Estimates for ideal, clean interfaces

crystal & theory & remark & work of separation [J m-2] \\
\hline
L12 HfIr$_3$ (110)/cubic Laves phase YPt$_2$ (110) & ML-predicted r2SCAN+rVV10 & - & 4.79 \\
tetragonal NbAs (103)/orthorhombic Nb$_5$B$_6$ (010) & ML-predicted r2SCAN+rVV10 & - & 3.96 \\
trigonal Ag$_2$F (01$\bar{1}$1)/tetragonal K$_2$UO$_4$ (001) & ML-predicted r2SCAN+rVV10 & this method failed a lab check: work of separation & 0.48 \\
P-3m1 Sb2Te(0001) on R-3m KErTe2(0001) & ML-predicted r2SCAN+rVV10 & this method failed a lab check: work of separation & 0.26 \\
ZrSi$_2$ (001) (C49 structure)–Pt (111) interface & ML-predicted r2SCAN+rVV10 & this method has passed no lab check, and failed one on pairs that react & 4.59 \\
cubic PbTe (110)/half-Heusler NdPdBi (110) & ML-predicted r2SCAN+rVV10 & - & 1.42 \\
Cmcm LaRh(010) on Pnnm Bi2O2S(021) & ML-predicted r2SCAN+rVV10 & this method failed a lab check: work of separation & 1.58 \\
Pm-3m LaZn(100) on P63/mmc MoS2(0001) & ML-predicted r2SCAN+rVV10 & this method failed a lab check: work of separation & 1.43 \\
cubic Laves phase YPt$_2$ (111)/C15 YRh$_2$ (111) & ML-predicted r2SCAN+rVV10 & - & 4.4 \\
orthorhombic Y$_3$Ge$_5$ (001)/fcc Pt (110) & ML-predicted r2SCAN+rVV10 & - & 4.36 \\
monoclinic ZrTe$_3$ (001)/zinc-blende BeTe (100) & ML-predicted r2SCAN+rVV10 & this method failed a lab check: work of separation & 0.41 \\
cubic Mo$_3$Ga (111)/hexagonal Hf$_2$S (10$\bar{1}$0) & ML-predicted r2SCAN+rVV10 & - & 3.12 \\
tetragonal W$_5$Si$_3$ (110)/hexagonal BN (0001) & ML-predicted r2SCAN+rVV10 & this method failed a lab check: work of separation & 0.46 \\
cubic LuRh$_2$ (111)/cubic TiW (111) [bcc (111)] & ML-predicted r2SCAN+rVV10 & - & 5.46 \\
Pnma Pd3B(001) on Cmcm ZrGe2(021) & ML-predicted r2SCAN+rVV10 & - & 2.49 \\
C2/c SrAl4O7(001) on Fm-3m SnTe(110) & ML-predicted r2SCAN+rVV10 & - & 0.96 \\
cubic CoSi (100)/tetragonal CdSiAs$_2$ (101) & ML-predicted r2SCAN+rVV10 & this method failed a lab check: work of separation & 1.21 \\
orthorhombic V$_6$Si$_5$ (010)/orthorhombic Cd$_2$GeAs$_4$ (001) & ML-predicted r2SCAN+rVV10 & this method failed a lab check: work of separation & 2.07 \\
tetragonal PbTiO$_3$ (210)/rhombohedral RbNdS$_2$ (10$\bar{1}$4) & ML-predicted r2SCAN+rVV10 & - & 1.28 \\
hexagonal AlB$_2$ (10$\bar{1}$2)/β′-NbRu (110) & ML-predicted r2SCAN+rVV10 & - & 4.25 \\
hexagonal HfB$_2$ (11$\bar{2}$0)/monoclinic NdS$_2$ (100) & ML-predicted r2SCAN+rVV10 & this method failed a lab check: work of separation & 1.78 \\
hexagonal Hf (10$\bar{1}$1)/rhombohedral MgPSe$_3$ (0001) & ML-predicted r2SCAN+rVV10 & this method failed a lab check: work of separation & 3.34 \\
CsCl-type TbZn (100)/tetragonal Hf$_3$Ge$_2$ (110) & ML-predicted r2SCAN+rVV10 & - & 3.3 \\
NaCl-type ThGe (100)/cubic BaO (100) & ML-predicted r2SCAN+rVV10 & this method failed a lab check: work of separation & 1.06 \\
MgGa$_2$O$_4$ (001) (spinel structure)–Al (111) interface & ML-predicted r2SCAN+rVV10 & this method failed a lab check: a work of adhesion's change between two substrates & 0.73 \\
η′-Cu$_6$Sn$_5$ (100)/cubic YbHg (110) & ML-predicted r2SCAN+rVV10 & - & 2.03 \\
Pbcn V2C(110) on Ia-3 In2O3(110) & ML-predicted r2SCAN+rVV10 & this method failed a lab check: work of separation & 4.04 \\
cubic CaSe (100)/orthorhombic BaZnF$_4$ (010) & ML-predicted r2SCAN+rVV10 & - & 0.75 \\
orthorhombic CaAg (001)/trigonal HfTe$_2$ (0001) & ML-predicted r2SCAN+rVV10 & - & 1.04 \\
B-terminated NbB$_2$ (0001) (aluminium diboride structure)–La (001) interface & ML-predicted r2SCAN+rVV10 & this method has passed no lab check, and failed one on pairs that react & 3.96 \\
C2/m CoGe(001) on P4/nmm NdSF(001) & ML-predicted r2SCAN+rVV10 & this method failed a lab check: work of separation & 1.61 \\
cubic BaO (100)/kesterite Cu$_2$ZnGeTe$_4$ (001) & ML-predicted r2SCAN+rVV10 & - & 1.03 \\